Machine-learning estimates, not calculations

4H-SiC (space group P63mc), Ag on C's site next to Bi on C's site; ML-estimated HSE06 hybrid DFT; pair binding energy ((Ag_C–Bi_C) (q = +1) from Ag_C (q = 0) + Bi_C (q = +1), positive = bound) 0.86 eV
wurtzite AlN (space group P63mc), Se on N's site next to Sn on Al's site; ML-estimated HSE06 hybrid DFT; pair binding energy (neutral defects, positive = bound) 2.16 eV
monoclinic ZrO2 (space group P21/c), Ca on Zr's site next to Si on O's site; ML-predicted HSE06 hybrid DFT (remark: shallow levels aren't counted); transition level (2+/0) above Ev 3.25 eV
monoclinic hafnium oxide, pair made of a Mn interstitial defect and a Li interstitial defect (Mn_i–Li_i); estimated HSE06 hybrid DFT (remark: shallow levels aren't counted); donor level (+/0) above Ev 4.07 eV
hexagonal lanthanum oxide (space group No. 164), pair made of Sr replacing La and Be replacing La (Sr_La–Be_La); estimated HSE06 hybrid DFT; pair binding energy ((Be_La–Sr_La) (q = 0) from Be_La (q = +1) + Sr_La (q = -1), positive = bound) 0.5 eV
α-quartz SiO2 (space group P3221), S on O's site next to Te on O's site; ML-predicted HSE06 hybrid DFT (remark: shallow levels aren't counted); double donor level (2+/+) above Ev 1.78 eV
ZnO (zinc oxide), pair made of a vanadium interstitial defect and P replacing O; estimated HSE06 hybrid DFT (remark: shallow levels aren't counted); triple donor level (3+/2+) above Ev 0.28 eV
GaP (gallium phosphide), Zr_i migration, q=+4; ML-predicted r2SCAN meta-GGA; migration barrier 2.28 eV
Si (silicon), pair made of a Co interstitial defect and C at a substitutional site (Co_i–C_Si); estimated HSE06 hybrid DFT; pair binding energy (Fermi energy at mid-gap, positive = bound) -0.11 eV
zinc-blende ZnSe (space group F-43m), Al on Zn's site next to Zr on Zn's site; surrogate HSE06 hybrid DFT; pair binding energy ((Al_Zn–Zr_Zn) (q = +1) from Al_Zn (q = +1) + Zr_Zn (q = 0), positive = bound) 0.15 eV
ZnTe (zinc telluride), pair made of Si replacing Te and Sc replacing Zn (Si_Te–Sc_Zn); surrogate HSE06 hybrid DFT; pair binding energy (Fermi energy at the conduction band edge, positive = bound) 0.48 eV
cubic BAs (space group F-43m), F on As's site next to interstitial As; surrogate HSE06 hybrid DFT; pair binding energy (Fermi energy at the valence band edge, positive = bound) 1.74 eV
β-gallium oxide (space group No. 12), pair made of P replacing O and Li replacing Ga (P_O–Li_Ga); ML-estimated HSE06 hybrid DFT (remark: shallow levels aren't counted); transition level (5+/3+) above Ev 1.69 eV
β-silicon nitride, pair made of a Na interstitial defect and a N monovacancy (Na_i–V_N); ML-predicted HSE06 hybrid DFT; pair binding energy (neutral defects, positive = bound) 4.2 eV
InGaZnO4 (IGZO) (space group No. 10), pair made of Mg replacing Zn and Fe replacing Zn (Mg_Zn–Fe_Zn), alloy in an ordered configuration; ML-HSE06 hybrid DFT; pair binding energy ((Fe_Zn–Mg_Zn) (q = +2) from Fe_Zn (q = +2) + Mg_Zn (q = 0), positive = bound) 0.02 eV
anatase TiO2 (space group I41/amd), interstitial Cl next to interstitial H; ML-estimated HSE06 hybrid DFT; pair binding energy (Fermi energy at mid-gap, positive = bound) 0.11 eV